Within ML-HSE06 with spin–orbit coupling, an In0.125Al0.375Ga0.5As0.625P0.375/AlP0.375As0.625 heterostructure on a (001) GaAs substrate (remark: this method failed a lab check) is found to have a band offset VBM(In0.125Al0.375Ga0.5As0.625P0.375) − VBM(AlAs0.625P0.375) of 0.35 eV.
Within ML-r²SCAN, a dilute Hf solute in Re in P63/mmc is found to have a solution enthalpy referenced to the pure solute element of 0.28 eV.
a Mo(110)/LaPO4(010) stack was studied in ML-r2SCAN+rVV10 with HSE06 band edges, where its n-type Schottky barrier height equals 3.05 eV.
Within ML-r²SCAN, amorphous Fe54B21Co25 (remark: a learned potential made the glass) is found to have a ΔE_form of 0.01 eV atom⁻¹.
The (010) surface of TiGaSi in Cmcm was studied in ML-RPBE, where its hydrogen adsorption energy calculated with the RPBE functional equals 0.17 eV.
Gd2N4NbTi in #10 was studied in ML-r²SCAN, where its B_0 equals 224 GPa.
The (22-1) surface of SrV2O5 in C2/c was studied in ML-r²SCAN, where its specific surface energy equals 0.75 J m-2.
Within ML-RPBE, the Ge2Pd13 (110) surface in #12 is found to have a work function of 4.65 eV.
Within ML-r²SCAN, Ag6BaCoNbPd6 in #216 is found to have a predicted VBM–CBM gap of 0.00 eV.
Within ML-r2SCAN+rVV10, Hg2Ge2MoClO8 in P64 is found to have an E_f of -1.43 eV atom⁻¹.
Within ML-r²SCAN, Mn in Ni at 550 K is found to have a segregation free energy at grain boundaries (ΔF_seg) of -0.21 eV.
MgSSc2 in #160 was studied in ML-r²SCAN, where its predicted VBM–CBM gap equals 0.00 eV.